Machine-learning estimates, not calculations

At the ML-r2SCAN+rVV10 level, Lu$_2$Ti$_2$O$_7$(100) (Fd$\bar{3}$m) deposited on NaF(100) (Fm$\bar{3}$m) shows a work of separation of 0.46 J m-2. At the ML-r2SCAN+rVV10 level, TiO$_2$(100) (P4$_2$/mnm) deposited on Ca$_4$Bi$_2$O(001) (I4/mmm) shows a work of separation of 0.97 J m-2. According to ML-r2SCAN+rVV10, YZn(100) (Pm$\bar{3}$m) deposited on ScS(100) (Fm$\bar{3}$m) has a work of separation of 1.95 J m-2. According to ML-r2SCAN+rVV10, Pt$_3$Si(110) (C2/m) deposited on MnIr(101) (P4/mmm) has a work of separation of 4.18 J m-2. At the ML-r2SCAN+rVV10 level, YRh$_2$(110) (Fd$\bar{3}$m) deposited on NdMg$_2$(111) (Fd$\bar{3}$m) shows a work of separation of 3.2 J m-2. At the ML-r2SCAN+rVV10 level, RuAl(110) on CaMoO4(112) (scheelite structure) (remark: this method failed a lab check: a work of adhesion's change between two substrates) shows a work of separation of 0.95 J m-2. At the ML-r2SCAN+rVV10 level, NbIr(101) (P4/mmm) deposited on LiH(100) (Fm$\bar{3}$m) (remark: this method failed a lab check: work of separation) shows a work of separation of 1.48 J m-2. According to ML-r2SCAN+rVV10, Pm-3n V3Ge(100) on P42/mnm SnO2(110) (remark: this method failed a lab check: work of separation) has a work of separation of 2.89 J m-2. According to ML-r2SCAN+rVV10, Pb(001) on top of ilmenite-structured ZnTiO$_3$(0001) (remark: this method failed a lab check: a work of adhesion's change between two substrates) has a work of separation of 0.59 J m-2. According to ML-r2SCAN+rVV10, GeSe(100) (Pnma) deposited on Li$_2$Te(111) (Fm$\bar{3}$m) has a work of separation of 0.36 J m-2. According to ML-r2SCAN+rVV10, P6422 TaSi2(0001) on Fm-3m KH(100) (remark: this method failed a lab check: work of separation) has a work of separation of 1.28 J m-2. At the ML-r2SCAN+rVV10 level, Ti$_3$InN(110) (Pm$\bar{3}$m) deposited on CuInSe$_2$(101) (I$\bar{4}$2d) (remark: this method failed a lab check: work of separation) shows a work of separation of 3.16 J m-2.